Estimated by a model fitted to DFT

When P63/mcm Hf5Si3(0001) on R-3m As(0001) is calculated with estimated r²SCAN+rVV10, the work of separation is 2.88 J/m². When Imm2 Cu2GeTe3(101) on Cc Ga2S3(010) is calculated with estimated r²SCAN+rVV10 (remark: this method failed a lab check: work of separation), the work of separation is 0.51 J/m². We ran estimated r²SCAN+rVV10 on bcc Mo(100) with a cubic V3Si(110) overlayer and found that its work of separation is 6.17 J/m². We ran estimated r²SCAN+rVV10 on tetragonal Ba2ZnN2(101) with a trigonal HfTe2(0001) overlayer (remark: this method failed a lab check: work of separation) and found that its work of separation is 0.55 J/m². When 4H SiC(11-20) with a monoclinic NbTe2(20-1) overlayer is calculated with estimated r²SCAN+rVV10 (remark: this method failed a lab check: work of separation), the work of separation is 0.43 J/m². When cubic SrF2(111) with an orthorhombic Gd3GaO6(110) overlayer is calculated with estimated r²SCAN+rVV10, the work of separation is 0.93 J/m². We ran estimated r²SCAN+rVV10 on Fm-3m HfB12(100) on Fd-3m LaRh2(110) and found that its work of separation is 3.81 J/m². When P4/nmm LaOBr(001) on P-3m1 SrMg2Sb2(0001) is calculated with estimated r²SCAN+rVV10, the work of separation is 0.32 J/m². We ran estimated r²SCAN+rVV10 on orthorhombic TiSi(210) with a marcasite-type CuSe2(001) overlayer and found that its work of separation is 1.9 J/m². When mullite-type Bi2Al4O9(100) with a perovskite YScO3(001) overlayer is calculated with estimated r²SCAN+rVV10, the work of separation is 0.58 J/m². We ran estimated r²SCAN+rVV10 on hexagonal Pt2Ge(10-10) with a tetragonal VNi3(001) overlayer and found that its work of separation is 4.66 J/m². We ran estimated r²SCAN+rVV10 on MAX-phase Zr2InN(0001) with a fcc Ag(111) overlayer and found that its work of separation is 2.99 J/m².